Estimates, from a fitted model

# ML-estimated Young's modulus [GPa]; ML-estimated bulk modulus B [GPa]; ML-estimated thermal conductivity λ [W/(m K)]; ML-estimated highest phonon frequency [wavenumbers]
Co3N2: 205 211 9.8 648
Ti0.65V0.35C: 477 254 27.0 698
Cr0.1Mo0.9C: 525 340 43.2 716
Zr2NiGe: 191 134 12.4 256
hexagonal C1.8O1.2N8 (P63/m): 15.6 11.3 3.47 2596
CuMn2Ge2: 144 97 11.0 303
Ta3Al: 171 202 11.9 332
Ti0.954V0.054Ge0.081Cr1.911: 208 174 21.4 398